Surrogate-model predictions

a film of tetragonal CsAuCl3(001) on SiO2(100) [I-42d] was studied in surrogate r²SCAN+rVV10, where its interfacial work of separation equals 0.69 J/m^2.
a film of B2 TiTc(111) on CsCl-type NdCd(110) was studied in surrogate r²SCAN+rVV10, where its interfacial work of separation equals 3.4 J/m^2.